# A fitted model's guesses for known or invented materials

[ML-r²SCAN] orthorhombic GaAlF6 (Imma): effective mass (holes) = 5.2 m_0
[ML-r2SCAN+rVV10] monoclinic Cs2ZnGa2GeTe9 (Cm): effective mass (holes) = 1.07 m_0